# Learned estimates of DFT results (not calculations)

With ML-r²SCAN, we obtain for Zr3O4 in P63/m a Poisson ratio of 0.288.